Cs₆OS₂ in P2₁/c, monoclinic by ML-HSE06 → estimated band-gap energy 2.7 eV